Formula & Space group & System & Theory & Energy to exchange two nearby atoms [eV] \\
\hline
BaO$_2$Zn & Pbca & paired O-on-Zn and Zn-on-O antisites, charge: 0 & ML-r2SCAN & 5.59 \\
BaSn$_2$Zn$_2$ & P4/nmm & paired Sn-on-Zn and Zn-on-Sn antisites, charge: 0 & ML-r2SCAN & 0.58 \\
Be$_3$Fr$_2$S$_4$ & C2 & paired Fr-on-Be and Be-on-Fr antisites, charge: 0 & ML-r²SCAN+rVV10 & 4.21 \\
S$_4$SiSr$_2$ & Pnma & paired Sr-on-Si and Si-on-Sr antisites, charge: 0 & ML-r2SCAN & 4.19 \\
BiFeSn$_3$ & P$\bar{1}$ & paired Bi-on-Fe and Fe-on-Bi antisites, charge: 0 & ML-r²SCAN+U & 1.64 \\
SrNiIn4 & Pmma & In and Ni on each other's sites, charge: 0 & ML-r2SCAN & 1.68 \\
CuGeSr & Pnma & paired Ge-on-Cu and Cu-on-Ge antisites, charge: 0 & ML-r2SCAN & 0.95 \\
Ge$_3$NaO$_9$Ta & P$\bar{6}$c2 & paired Ge-on-Ta and Ta-on-Ge antisites, charge: 0 & ML-r2SCAN & 1.24 \\
Hf5FeRh4 & P4/mmm & Hf and Rh on each other's sites, charge: 0 & ML-r2SCAN & 1.81 \\
Y2Rh3Sb & P63/mmc & Rh and Y on each other's sites, charge: 0 & ML-r2SCAN & 3.30 \\
BeMg$_3$Se$_4$ & I$\bar{4}$2m & paired Be-on-Mg and Mg-on-Be antisites, charge: 0 & ML-r2SCAN & 0.20 \\
HfNbO4 & I41md & Nb–Hf antisite pair, charge: 0 & ML-r²SCAN+U & -0.27 \\
K$_3$O$_{15}$W$_5$ & P4/mbm & paired K-on-W and W-on-K antisites, charge: 0 & ML-r2SCAN & 5.87 \\
Zr11N15 & C2/m & Zr and N on each other's sites, charge: 0 & ML-r2SCAN & 6.91 \\
Cr$_4$CuKSe$_8$ & C2 & paired K-on-Cu and Cu-on-K antisites, charge: 0 & ML-r2SCAN & 2.60 \\
SbSc$_3$Si & P4/nmm & paired Sb-on-Si and Si-on-Sb antisites, charge: 0 & ML-r2SCAN & 0.88 \\
AlGaO$_5$Sr$_2$ & Ima2 & paired Ga-on-Al and Al-on-Ga antisites, charge: 0 & ML-r2SCAN & 0.33 \\
Ac$_3$O$_6$Y & Ia$\bar{3}$ & paired Ac-on-Y and Y-on-Ac antisites, charge: 0 & ML-r2SCAN & -0.15 \\
S$_3$Sc$_4$ & R$\bar{3}$m & paired Sc-on-S and S-on-Sc antisites, charge: 0 & ML-r²SCAN+rVV10 & 6.30 \\
In3AlSb4 & P-43m & Al and In on each other's sites, charge: 0 & ML-r²SCAN+rVV10 & -0.05 \\
C$_4$NbV$_4$ & I4/m & paired Nb-on-V and V-on-Nb antisites, charge: 0 & ML-r2SCAN & 0.45 \\
Be$_3$N$_2$ & Pn$\bar{3}$m & paired Be-on-N and N-on-Be antisites, charge: 0 & ML-r2SCAN & 9.63 \\
BaO & I4/mcm & paired Ba-on-O and O-on-Ba antisites, charge: 0 & ML-r2SCAN & 9.15 \\
Ga$_3$Pb$_4$Pd$_3$ & I$\bar{4}$3d & paired Pd-on-Pb and Pb-on-Pd antisites, charge: 0 & ML-r2SCAN & 1.37 \\